According to ML-r2SCAN with HSE06 band edges, Ba on Rb's site in Rb6U5H4S6O14 [C2/m] (in the growth that favours it most) (remark: further charges may be stable) has a formation energy with Fermi level in mid gap of 0.09 eV. According to ML-r2SCAN+rVV10 with HSE06 band edges, substitutional rhodium on the selenium site in Bi₁₀Te₆Se₉ [P6₃, hexagonal] (under the most favorable growth conditions for the defect) (remark: further charges may be stable) has a formation energy with Fermi level in mid gap of 1.70 eV.